{"formula": "Mo₂Ga₂C", "sg": "P6₃/mmc", "xc": "ML-r²SCAN", "R_min at the reflectivity dip [%]": 46.6}
{"formula": "Co₂MnGa", "sg": "P4/mmm", "xc": "ML-r²SCAN", "R_min at the reflectivity dip [%]": 44.8}
{"formula": "Nb₃Cr₂In", "sg": "Pm", "xc": "ML-r²SCAN", "R_min at the reflectivity dip [%]": 54.3}
{"formula": "Ti2BiP", "sg": "P63/mmc", "xc": "ML-r²SCAN", "R_min at the reflectivity dip [%]": 45.2}
{"formula": "PrMgRh", "sg": "Pnma", "xc": "ML-r²SCAN", "R_min at the reflectivity dip [%]": 53.3}
{"formula": "TaVW₄Mo₂", "sg": "P4̄m2", "xc": "ML-r²SCAN", "R_min at the reflectivity dip [%]": 52.2}
{"formula": "HoMg₃C", "sg": "Pm3̄m", "xc": "ML-r²SCAN", "R_min at the reflectivity dip [%]": 41.0}
{"formula": "RhGaGe", "sg": "F-43m", "xc": "ML-r²SCAN", "R_min at the reflectivity dip [%]": 43.5}
{"formula": "YNb8CuAg4", "sg": "Cmmm", "xc": "ML-r²SCAN", "R_min at the reflectivity dip [%]": 54.3}
{"formula": "ScY₂Si₆", "sg": "C2/m", "xc": "ML-r²SCAN", "R_min at the reflectivity dip [%]": 50.3}
{"formula": "NbNiAu₂", "sg": "P4mm", "xc": "ML-r²SCAN", "R_min at the reflectivity dip [%]": 49.0}
{"formula": "TaRuPtPd", "sg": "F4̄3m", "xc": "ML-r²SCAN", "R_min at the reflectivity dip [%]": 54.1}
{"formula": "Co7Nb", "sg": "Fm-3m", "xc": "ML-r²SCAN", "R_min at the reflectivity dip [%]": 57.5}
{"formula": "Sr₂MgGa₃Ti₄", "sg": "Cmmm", "xc": "ML-r²SCAN", "R_min at the reflectivity dip [%]": 48.0}
{"formula": "Co4Te6PdPtSe6", "sg": "P42/nnm", "xc": "ML-r2SCAN+rVV10", "R_min at the reflectivity dip [%]": 46.0}
{"formula": "BiPt₂Co₂", "sg": "P2₁/m", "xc": "ML-r²SCAN", "R_min at the reflectivity dip [%]": 54.7}
{"formula": "La₃IrPd", "sg": "C2/m", "xc": "ML-r²SCAN", "R_min at the reflectivity dip [%]": 39.9}
{"formula": "LaSc2AgP", "sg": "P4/mmm", "xc": "ML-r²SCAN", "R_min at the reflectivity dip [%]": 38.5}
{"formula": "PrAg₂In₂", "sg": "P4/nmm", "xc": "ML-r²SCAN", "R_min at the reflectivity dip [%]": 41.1}
{"formula": "Ta4SnSe8", "sg": "F-43m", "xc": "ML-r²SCAN", "R_min at the reflectivity dip [%]": 27.5}
{"formula": "Zr2Te3", "sg": "P21/m", "xc": "ML-r2SCAN+rVV10", "R_min at the reflectivity dip [%]": 32.6}
{"formula": "Sc₄Zn₂Hf₅", "sg": "P2/m", "xc": "ML-r²SCAN", "R_min at the reflectivity dip [%]": 47.8}
{"formula": "Ca₅LaNi₃Pt₂O₁₆", "sg": "P3m1", "xc": "ML-r2SCAN+U", "R_min at the reflectivity dip [%]": 13.1}
{"formula": "Ag₂Cu₃TeS₆", "sg": "Amm2", "xc": "ML-r²SCAN", "R_min at the reflectivity dip [%]": 27.7}
{"formula": "Pt₆Ga₂Ta", "sg": "Fm3̄m", "xc": "ML-r²SCAN", "R_min at the reflectivity dip [%]": 51.4}
{"formula": "ErPtIn", "sg": "P-62m", "xc": "ML-r²SCAN", "R_min at the reflectivity dip [%]": 43.0}
{"formula": "LaZn4Al3", "sg": "P4/mmm", "xc": "ML-r²SCAN", "R_min at the reflectivity dip [%]": 56.7}
{"formula": "Ti₈Cu₃Ag", "sg": "P4/mmm", "xc": "ML-r²SCAN", "R_min at the reflectivity dip [%]": 55.9}
{"formula": "Y₃Mg₃PdSGa", "sg": "P6̄", "xc": "ML-r²SCAN", "R_min at the reflectivity dip [%]": 47.3}
{"formula": "Mn₃WMo₄", "sg": "P4/mmm", "xc": "ML-r²SCAN", "R_min at the reflectivity dip [%]": 55.7}
{"formula": "SrPtIr₂O₆", "sg": "Cmmm", "xc": "ML-r²SCAN", "R_min at the reflectivity dip [%]": 15.5}
{"formula": "Pd₈Cu₂In", "sg": "C2/m", "xc": "ML-r²SCAN", "R_min at the reflectivity dip [%]": 55.4}